# Approximate values from a learned model for real and hypothetical materials

When tetragonal AlTiVO6 [P42nm, no. 102] is calculated with ML-r2SCAN, the electronic permittivity is 7.1.

When monoclinic Cs14Rb7Te6As3 [P21/m, no. 11] is calculated with ML-HSE06, the electronic permittivity is 4.3.

When monoclinic CsBiHf2S6 [C2/m, no. 12] is calculated with ML-r2SCAN, the electronic permittivity by r2SCAN is 5.9.

When tetragonal CsIn9As8Te2 [I-4m2, no. 119] is calculated with ML-r2SCAN, the electronic permittivity by r2SCAN is 11.

We ran ML-HSE06 on tetragonal SrRuH8 [I-4m2, no. 119] and found that its electronic permittivity is 3.6.

We ran ML-HSE06 on cubic Na9Tl3V4O16 [I-43m, no. 217] and found that its electronic permittivity is 3.2.

When NdZnSbO [P4/nmm] is calculated with ML-HSE06, the electronic permittivity is 10.

We ran ML-PBE0 on rhombohedral LuMg2Hf2F15 [R3c, no. 161] and found that its electronic permittivity is 2.0.

When monoclinic V6Cd2Cu4O21 [C2/c, no. 15] is calculated with ML-HSE06, the electronic permittivity is 4.0.

When tetragonal magnesium bromide [P42/mnm, no. 136] is calculated with ML-r2SCAN, the electronic permittivity by r2SCAN is 3.4.

We ran ML-PBE0 on Y2ScAlO6 [P42] and found that its electronic permittivity is 3.8.

When trigonal MgSnIrF6 [P-31c, no. 163] is calculated with ML-r2SCAN+U and HSE06, the electronic permittivity is 2.8.